Rough figures, taken from calculations and perturbed at random

1. 4H-SiC (space group P63mc), Ge_Si-P_Si complex: approximate HSE06 binding energy for E_F pinned at the valence band's top -0.02 eV
2. sapphire (Al2O3), C on O's site next to Ge on Al's site: approximate HSE06 complex binding energy for total charge 0 2.13 eV
3. polar orthorhombic HfO2, nearest-neighbour configuration of Zr substituting for Hf and an extra H atom between lattice sites: approximate HSE06 pair binding energy for a Fermi level at the conduction band's bottom -0.28 eV
4. wurtzite GaN (space group P63mc), Li on Ga's site next to Li on Ga's site: approximate HSE06 (remark: Li_Ga–Li_Ga(-4) may not be converged) stabilization energy of the pair in Li_Ga(-2) + Li_Ga(-2) → Li_Ga–Li_Ga(-4) -1.53 eV
5. zinc-blende GaAs (space group F-43m), Cu-on-Ga substitution with one C atom in place of a host As atom as its nearest neighbour: approximate HSE06 binding energy associated with C_As(-1) + Cu_Ga(-1) → C_As–Cu_Ga(-2) -0.48 eV
6. zinc-blende AlAs (space group F-43m), Si_Al-H_i complex: approximate HSE06 charge-conserving binding energy for Si_Al(+1) + H_i(+1) → Si_Al–H_i(+2) -0.53 eV
7. monoclinic ZrO2, single Si atom replacing Zr and an interstitial F atom on neighbouring sites: approximate HSE06 (remark: the host may rearrange around Si_Zr–F_i(0); Si_Zr–F_i can rearrange into a lower defect; the host may rearrange around F_i(0); F_i can rearrange into a lower defect) pair binding energy (Si_Zr(0) + F_i(0) → Si_Zr–F_i(0)) 0.49 eV
8. Si2N2O (space group Cmc21), Al_Si-B_Si pair: approximate HSE06 binding energy of the -1 complex 0.57 eV
9. hafnon, HfSiO4, vacancy of O next to a vacancy of Si: approximate HSE06 (remark: v_O–v_Si can rearrange into a lower defect; v_Si(-4) may not be converged; v_Si can rearrange into a lower defect) binding energy (positive if they attract) (v_O(+2) + v_Si(-4) → v_O–v_Si(-2)) 5.44 eV
10. silicon, C on Si's site next to Sn on Si's site: approximate HSE06 fixed-charge binding energy for C_Si(0) + Sn_Si(0) → C_Si–Sn_Si(0) 0.4 eV